- orthorhombic BaCa2H6 in #71: ML-r2SCAN electron band mass 0.55 mₑ
- tetragonal Cs2KMg3P3 in #129: ML-r2SCAN+rVV10 electron band mass 0.37 mₑ
- orthorhombic K3PtHS2O6Cl2 in #36: ML-r2SCAN electron band mass 1.62 mₑ
- LiInSnP2S in Pca21: ML-r2SCAN, over all directions electron band mass 0.215 mₑ
- rhombohedral Tb8H16Cl7F in #166: ML-r2SCAN+rVV10 electron band mass 1.59 mₑ
- Nd6Ni5W6O29 in I41/a: ML-r2SCAN+U electron band mass 6.6 mₑ
- Sr2YMn2FeO9 in P21/c: ML-r2SCAN+U electron band mass 0.89 mₑ
- monoclinic Ba8IrSi2O14 in #5: ML-HSE06 with spin-orbit coupling where it matters, over all directions electron band mass 9.9 mₑ
- ZnZrF6 in Fm-3m: ML-r2SCAN electron band mass 5.6 mₑ
- monoclinic C4H8N6 in #14: ML-r2SCAN+rVV10 electron band mass 4.0 mₑ
- orthorhombic NaBi3O4I2 in #38: ML-r2SCAN electron band mass 0.43 mₑ
- monoclinic Lu4Ag4Te6SeS in #5: ML-r2SCAN+rVV10 electron band mass 0.53 mₑ
- orthorhombic GaRhO3 in #36: ML-r2SCAN+rVV10 electron band mass 1.67 mₑ
- rhombohedral Cs2CdU3S8 in #160: ML-r2SCAN+rVV10 electron band mass 4.1 mₑ
- trigonal NaAc3Sn2Ir3F30 in #165: ML-r2SCAN electron band mass 28 mₑ
- Li3OCl in P31c: ML-r2SCAN+rVV10 electron band mass 0.53 mₑ
- triclinic (H3O)N2O2Cl2F·5H2O in #2: ML-r2SCAN+rVV10 electron band mass 0.77 mₑ
- hexagonal La3AgSiTe7 in #173: ML-r2SCAN+rVV10, without spin-orbit coupling, over all directions electron band mass 0.67 mₑ
- monoclinic KCu3O6 in #12: ML-r2SCAN+U electron band mass 1.96 mₑ
- trigonal CsRbPdCl6 in #149: ML-r2SCAN+rVV10 electron band mass 7.2 mₑ
- La3BiSeS3O4 in Cmce: ML-r2SCAN electron band mass 0.51 mₑ
- K2Sc2ZrS6 in C2/m: ML-r2SCAN+rVV10 electron band mass 0.87 mₑ
- trigonal CdThTeO6 in #163: ML-r2SCAN electron band mass 0.44 mₑ
- Ba2YPd2F11 in P32: ML-r2SCAN+U electron band mass 32 mₑ